glassy Zr₀.₅₃Hf₀.₃₇La₀.₁O₁.₉₅ by ML-r²SCAN (remark: a learned potential made the glass) -> ε(0) 22.4
amorphous Ir41Ti38Si21 oxynitride with 50% N by ML-r²SCAN (remark: a learned potential made the glass) -> ε(0) 22.4
glassy Ti₀.₅₇Zr₀.₃₉B₀.₀₄O₁.₉₈ by ML-r²SCAN (remark: a learned potential made the glass) -> ε(0) 26.4
glassy Zn₀.₇₁W₀.₂₉O₁.₅₈ by ML-r²SCAN (remark: a learned potential made the glass) -> ε(0) 12.7
glassy Ge₀.₄₅Se₀.₄₅As₀.₁ by ML-r²SCAN (remark: a learned potential made the glass) -> ε(0) 18.4
glassy Te₀.₄₄Ge₀.₂Se₀.₂Sb₀.₁₆ by ML-r²SCAN (remark: a learned potential made the glass) -> ε(0) 26.1
glassy Bi₀.₇₇Ba₀.₂₃Ox by ML-r²SCAN (remark: a learned potential made the glass) -> ε(0) 19.1
glassy S₀.₈₆Sb₀.₀₈Te₀.₀₆ by ML-r²SCAN (remark: a learned potential made the glass) -> ε(0) 7.8
amorphous La65Si21Hf14 oxide by ML-r²SCAN (remark: a learned potential made the glass) -> ε(0) 20.2
glassy hafnium boron zirconium oxynitride (Hf₀.₆₂B₀.₃₂Zr₀.₀₆O₁.₃₈₄N₀.₃₀₄) by ML-r²SCAN (remark: a learned potential made the glass) -> ε(0) 16.1
glassy Mo₀.₇₂N₀.₂₄O₀.₀₄ (2.502 g/cc) by ML-r²SCAN (remark: a learned potential made the glass) -> ε(0) 17.2
amorphous Sn49Al29Zr17Ga5 oxide by ML-r²SCAN (remark: a learned potential made the glass) -> ε(0) 14.1